{"compound": "face-centered cubic Pd", "system": "Ca as a dilute alloying solute", "method": "ML-r2SCAN", "dissolution energy from the elemental solute [eV]": -1.88}
{"compound": "orthorhombic RbMnPO4·H2O", "space_group": "#31", "method": "ML-HSE06", "electronic part of the relative permittivity (εel)": 2.54}
{"compound": "non-crystalline Al0.66Ta0.17Ti0.17O1.76", "method": "an ML model of a learned potential", "density (d) [g cm⁻³]": 4.24}
{"compound": "NbY on amorphous HfO2", "method": "ML-r2SCAN", "remark": "a learned potential made the glass", "W_sep (unrelaxed) [J/m²]": 3.54}
{"compound": "GaAs0.75P0.25/MgS0.875Se0.125 on GaAs(001)", "method": "ML-HSE06+SOC", "remark": "this method failed a lab check", "electron barrier from the first layer into the second layer [eV]": 0.36}
{"compound": "PbHfO3/SrZrO3 on NdScO3(001)", "method": "an ML model of a dielectric-dependent hybrid+SOC", "remark": "this method failed a lab check", "electron barrier from the first layer into the second layer [eV]": 1.26}
{"compound": "cubic Cr(110) on cubic MgO(100)", "method": "ML-r²SCAN+rVV10", "remark": "this method failed a lab check", "work of separation [J/m²]": 0.90}
{"compound": "monoclinic BaLi2P2O7", "space_group": "#15", "method": "ML-HSE06, on the structure from r²SCAN", "ion-clamped dielectric constant from the HSE06 hybrid functional": 2.51}
{"compound": "non-crystalline Ti0.32Zr0.3Hf0.25Nb0.13O2.06", "method": "ML-r²SCAN+rVV10", "remark": "a learned potential made the glass", "elastic modulus [GPa]": 128}
{"compound": "monoclinic Tm2Ag2B2TeO10", "space_group": "#14", "system": "temperature: 300 K", "method": "ML-r2SCAN", "isotope-pure lattice thermal conductivity (LTC) [W/mK]": 2.33}
{"compound": "InAs1−xPx (x = 0.25)/In0.375Al0.125Ga0.5As heterojunction grown on InP(001)", "method": "ML-HSE06+SOC", "remark": "this method failed a lab check", "hole barrier from the first layer into the second layer [eV]": 0.04}
{"compound": "cubic La4IrAs12 (lanthanum iridium arsenide)", "space_group": "#229", "method": "ML-r2SCAN", "B0 [GPa]": 86}
{"compound": "crystalline W3AlC4 gate on a-HfO2, interfacial oxygen 2 nm⁻²", "method": "ML-r2SCAN", "remark": "a learned potential made the glass", "W_sep (unrelaxed) [J/m²]": 3.10}
{"compound": "(Nd,U)Ox-inserted amorphous SiO2/HfO2 at a cation dose of 10.9×10¹⁴ cm⁻² (50% Nd, 50% U)", "method": "ML-r2SCAN", "remark": "a learned potential made the glass; this method failed a lab check; the HfO2 is largely crystalline", "shift in threshold voltage [V]": -0.281}
{"compound": "non-crystalline calcium silicon oxynitride (Si/(Ca+Si) = 0.43, N/(N+O) = 0.33)", "method": "ML-r²SCAN+rVV10", "remark": "a learned potential made the glass", "energy of formation [eV/atom]": -2.58}
{"compound": "Sr2PtGa", "space_group": "P21/m", "method": "ML-r2SCAN", "intrinsic resistivity at 300 K [uOhm cm]": 47}
{"compound": "LiYF4(101) with a Ni(111) overlayer", "method": "ML-r²SCAN+rVV10 with HSE06 band edges", "ΦBn [eV]": 4.29}
{"compound": "La3ZnBS7", "space_group": "P63", "system": "S vacancy, in the growth that favours it most", "method": "ML-r²SCAN with HSE06 band edges", "remark": "further charges may be stable", "formation energy with the Fermi level at midgap [eV]": 1.26}
{"compound": "triclinic ordered Cd0.5Hg0.5Se", "space_group": "#1", "method": "ML-r²SCAN+rVV10", "remark": "without LO-TO splitting", "ω_max(Γ) [cm-1]": 210}
{"compound": "Sn-terminated SrSnO3(010) with a W(110) overlayer", "method": "ML-r²SCAN+rVV10 with HSE06 band edges", "ΦBn [eV]": 0.32}
{"compound": "orthorhombic Ti-Ir compound TiIr", "space_group": "#63", "system": "(001)-oriented surface", "method": "ML-r2SCAN", "WF [eV]": 4.40}
{"compound": "CdCN2", "space_group": "R-3m", "system": "Cd on N's site", "method": "ML-r²SCAN with HSE06 band edges", "remark": "further charges may be stable", "trap level Et − Ev (0/-1) [eV]": 2.21}
{"compound": "orthorhombic Cs2Pd3US6 (cesium palladium uranium sulfide)", "space_group": "#69", "method": "ML-PBEsol+U", "electronic part of the relative permittivity (εel)": 6.78}
{"compound": "tetragonal ZnIn2Se4 (zinc indium selenide)", "space_group": "#111", "method": "ML-r2SCAN", "average electron effective mass [mₑ]": 0.149}
{"compound": "monoclinic HgZn2O3 (mercury zinc oxide)", "space_group": "#4", "method": "ML-r²SCAN0", "remark": "without LO-TO splitting", "ω_max(Γ) [cm-1]": 624}
{"compound": "monoclinic Ca3In2As4 (calcium indium arsenide)", "space_group": "#15", "system": "neutral point defect V(As), As-rich", "method": "ML-r²SCAN+rVV10", "defect formation energy [eV]": 2.40}
{"compound": "GaAs1−xPx (x = 0.875)/In0.1875Al0.0625Ga0.75As heterojunction grown on GaAs(001)", "method": "ML-HSE06+SOC", "remark": "this method failed a lab check", "hole barrier from the first layer into the second layer [eV]": -0.28}
{"compound": "monoclinic Nb-V-W-Co compound NbVWCo2", "space_group": "#11", "method": "ML-r2SCAN", "B0 [GPa]": 220}
{"compound": "tetragonal Ti-Nb-Ta compound TiNbTa2", "space_group": "#123", "method": "ML-r2SCAN", "formation energy [eV/atom]": 0.07}
{"compound": "monoclinic Ga2TaO5 (gallium tantalum oxide)", "space_group": "#7", "system": "(101)-oriented surface, from the bulk band edges", "method": "ML-r²SCAN+U", "ionization potential [eV]": 6.36}
{"compound": "hexagonal Rb-Cu compound Rb2Cu2", "space_group": "#189", "system": "(10-11)-oriented surface", "method": "ML-r2SCAN", "surface energy σ [J/m²]": 0.17}
{"compound": "non-crystalline Hf0.54Na0.24Ti0.22O1.64", "method": "ML-r²SCAN with HSE06's shift", "remark": "a learned potential made the glass; this method failed a lab check", "estimated Tauc-plot optical bandgap [eV]": 4.47}